Machine-learning estimates, not calculations

When Heᵢ diffusion in fcc Ir is calculated with estimated r2SCAN meta-GGA, the migration barrier is 0.37 eV. When the Ag_Si-In_Si complex in β-Si₃N₄ is calculated with ML-predicted HSE06 hybrid DFT, the association energy ((Ag_Si-In_Si)× from Ag_Si× + In_Si×, > 0 is attractive) is 0.55 eV.